These calculated values have been blurred a little, so none is exact

Within approximate HSE06, Ta at a site normally held by Zr and substitutional C on the O site side by side in monoclinic ZrO2 (remark: the host may rearrange around C_O–Ta_Zr(+7); C_O–Ta_Zr(+7) may not be converged) is found to have a transition level above valence band (+7/+5) of 1.91 eV. Within approximate HSE06, the Sr-on-Hf substitution and the Ta_Hf substitutional defect side by side in polar orthorhombic HfO2 (Pca21) (remark: the host may rearrange around Sr_Hf–Ta_Hf(+2); the host may rearrange around Sr_Hf–Ta_Hf(+1)) is found to have a E(+2/+1) − E_VBM of 0.3 eV. Within approximate HSE06, a nearest-neighbor pair of Si replacing a C atom and a Mg_Si substitution in 4H-SiC is found to have a location of ε(0/-1) above the valence band edge of 1.48 eV. The B_Ga-F_N pair in wurtzite GaN was studied in approximate HSE06, where its energy of the +2/0 transition above the valence band top equals 2.84 eV. The Sr_Hf-W_Hf pair in Hf0.5Zr0.5O2 in hafnia's polar orthorhombic form, with Hf and Zr in alternate (001) planes was studied in approximate HSE06 (remark: the host may rearrange around Sr_Hf–W_Hf(+2)), where its ε(+2/0) referenced to the valence band edge equals 1.2 eV. Within approximate HSE06, the V_Al defect immediately neighbouring the Ca_Al substitutional defect in α-Al2O3 (R-3c) (remark: Ca_Al–v_Al(-4) may not be converged; Ca_Al–v_Al can rearrange into a lower defect) is found to have a ε(-3/-4) − E_V of 2.73 eV. The V_Si defect adjacent to substitutional B on the Si site in silicon was studied in approximate HSE06, where its (+1/0) level measured from the valence band maximum equals 0.15 eV. The Hf_Al-Si_Al pair in wurtzite AlN (P63mc) was studied in approximate HSE06, where its +2/+1 ionization level above the VBM equals 4.59 eV.